Machine-learning estimates, not calculations

Q: What does ML-r2SCAN give for interstitial S diffusion in 3C-SiC (q = +1)?
A: The migration barrier is 1.83 eV.

Task: estimate the estimated HSE06 result for a silicon divacancy (V_Si–V_Si) in hafnon (HfSiO4) (remark: shallow levels aren't counted).
Answer: transition level below conduction band (+2/0) 6.94 eV

Task: estimate the ML-estimated HSE06 result for the Si–Mo complex (Si_Al–Mo_Al) in theta-Al2O3.
Answer: binding energy (positive if they attract) (Mo_Al(-1) + Si_Al(-1) → Mo_Al–Si_Al(-2)) 0.66 eV

Task: estimate the ML-predicted HSE06 result for the N–Li complex (N_i–Li_In) in CuAu-I ordered InGaAs2 (space group P-4m2, #115) (an ordered alloy).
Answer: binding energy (positive if they attract) (Li_In(0) + N_i(+1) → Li_In–N_i(+1)) 1.35 eV